# Neural-network predictions for possibly hypothetical materials (not calculations)

According to ML-r2SCAN, SrCaZnP2 (P21) has a G-modulus of 34.6 GPa.
According to ML-r²SCAN+rVV10, BaAgLiGeSe4 (I-4) has a G-modulus of 16.9 GPa.
At the ML-r²SCAN+rVV10 level, Sn3Ge4Si (P-43m) shows a G-modulus of 41.1 GPa.
At the ML-r2SCAN level, Cs10H5Cl2O5F3 (C2/c) shows a G-modulus of 7.6 GPa.
According to ML-r2SCAN, Ba5CeAs3Ir (R3m) has a G-modulus of 8.0 GPa.
At the ML-r2SCAN level, the W-Fe-Ni compound W16FeNi31 (Fmm2) shows a G-modulus of 111 GPa.
According to ML-r2SCAN, V4AuC2Sb (P-6m2) has a G-modulus of 75 GPa.
At the ML-r2SCAN level, calcium metaniobate (CaNb2O6) (P3m1) shows a G-modulus of 50 GPa.
According to ML-r2SCAN, Ac(HCO2)3 (R3m) has a G-modulus of 26.3 GPa.
At the ML-r²SCAN+D4 level, Li2Ge2Te5 (P-1) shows a G-modulus of 9.0 GPa.
According to ML-r2SCAN, Mg6Cd2TeS7 (I4/mmm) has a G-modulus of 47.1 GPa.
At the ML-r2SCAN level, SnSi64 (tin silicide) (P-43m) shows a G-modulus of 59 GPa.